Machine-learning estimates, not calculations

Formula & Theory & Remark & Work of separation [J m-2] \\
\hline
P-3m1 Ni2In3(01-11) on Im-3m Mo(100) & ML-predicted r2SCAN+rVV10 & - & 3.79 \\
Re(0001) on TiB(210) (FeB structure) & ML-predicted r2SCAN+rVV10 & this method has passed no lab check, and failed one on pairs that react & 5.64 \\
I-42d CaGeN2(001) on P4/nmm ThOS(001) & ML-predicted r2SCAN+rVV10 & - & 1.37 \\
P-4m2 AlInP2(100) [zincblende (110)] on Pn-3m SiC2N4(110) & ML-predicted r2SCAN+rVV10 & - & 0.54 \\